A fitted model's guesses for real and hypothetical materials (not simulated directly).

Q: What does ML-DFT (r2SCAN) give for In9Cu9Si6Au2 (space group P-6m2, #187)?
A: The plasma frequency is 5.15 eV.

Task: estimate the ML-DFT (r2SCAN) result for ZrZnIn (space group P63/mmc, #194).
Answer: plasma frequency 3.57 eV

Task: estimate the ML-DFT (r2SCAN) result for ScTiNiIr (space group F-43m).
Answer: plasma frequency 3.40 eV

Q: What does ML-DFT (r2SCAN) give for Sr2RhCu3 (space group Fmmm, #69)?
A: The plasma frequency is 3.57 eV.

Q: What does ML-DFT (r2SCAN) give for PtCdBi (space group F-43m, #216)?
A: The plasma frequency is 5.78 eV.

Q: What does ML-DFT (r2SCAN) give for CaNiPdGa (space group R3m, #160)?
A: The plasma frequency is 5.42 eV.

Task: estimate the ML-r2SCAN+rVV10 result for Sc2Y2S3 (space group C2/m, #12).
Answer: plasma frequency 2.55 eV

Q: What does ML-DFT (r2SCAN) give for SiHfPt2 (space group P4/mmm, #123)?
A: The plasma frequency is 5.16 eV.

Task: estimate the ML-r2SCAN+rVV10 result for CoTa2Te5 (space group Cmcm, #63).
Answer: plasma frequency 1.47 eV

Task: estimate the ML-DFT (r2SCAN) result for Ti2FeNiTa2Al2 (space group P-4m2, #115).
Answer: plasma frequency 2.09 eV

Q: What does ML-DFT (r2SCAN) give for CdIn (space group P-3)?
A: The plasma frequency is 7.39 eV.

Task: estimate the ML-DFT (r2SCAN) result for V2WNb (space group Fm-3m).
Answer: plasma frequency 7.32 eV

Q: What does ML-DFT (r2SCAN) give for La3Ti5Ga5FePt3 (space group P4/mmm)?
A: The plasma frequency is 2.37 eV.

Q: What does ML-DFT (r2SCAN) give for LaMgAu2Ga (space group I-4m2, #119)?
A: The plasma frequency is 5.00 eV.

Task: estimate the ML-DFT (r2SCAN) result for Mg3CoIrCuAl3 (space group P-6, #174).
Answer: plasma frequency 3.66 eV

Task: estimate the ML-DFT (r2SCAN) result for Na9Si4Ni3W8 (space group P63/mmc).
Answer: plasma frequency 2.39 eV

Q: What does ML-DFT (r2SCAN) give for Zr2InAu3 (space group P-3m1, #164)?
A: The plasma frequency is 3.21 eV.

Q: What does ML-r2SCAN+rVV10 give for Nb2Te5 (space group Cmcm)?
A: The plasma frequency is 1.81 eV.

Task: estimate the ML-DFT (r2SCAN) result for Zr4PtGa3 (space group Pmm2, #25).
Answer: plasma frequency 3.21 eV

Q: What does ML-DFT (r2SCAN) give for Ti2Al5Sn (space group Pbam, #55)?
A: The plasma frequency is 4.47 eV.

Q: What does ML-DFT (r2SCAN) give for Y2CoGe2 (space group C2/m, #12)?
A: The plasma frequency is 1.76 eV.

Q: What does ML-DFT (r2SCAN) give for Pr2Cr2C3 (space group C2, #5)?
A: The plasma frequency is 1.73 eV.

Task: estimate the ML-DFT (r2SCAN) result for BaGaAu4 (space group P3, #143).
Answer: plasma frequency 3.64 eV

Q: What does ML-DFT (r2SCAN) give for Nd2Ru3Ge5 (space group Ibam, #72)?
A: The plasma frequency is 1.42 eV.

Task: estimate the ML-r2SCAN+rVV10 result for Ac6As2TeSe3 (space group C2/m, #12).
Answer: plasma frequency 3.60 eV

Task: estimate the ML-DFT (r2SCAN) result for Al2RhSi (space group I-4m2, #119).
Answer: plasma frequency 5.18 eV

Task: estimate the ML-DFT (r2SCAN) result for TiSi (space group Cmcm).
Answer: plasma frequency 3.09 eV

Task: estimate the ML-r2SCAN+rVV10, from the Fermi surface result for Nb3Si2 (space group P-3m1).
Answer: mean plasma frequency 4.04 eV

Task: estimate the ML-DFT (r2SCAN) result for BaFe2P2 (space group I4/mmm, #139).
Answer: plasma frequency 1.14 eV

Q: What does ML-r2SCAN+rVV10 give for Pr2InTe (space group R-3m, #166)?
A: The plasma frequency is 3.12 eV.

Task: estimate the ML-DFT (r2SCAN) result for La8TiAl2Ge2Pd (space group R-3m, #166).
Answer: plasma frequency 1.83 eV

Q: What does ML-r2SCAN, from the Fermi surface give for LiSc2Se4 (space group Amm2, #38)?
A: The mean plasma frequency is 3.67 eV.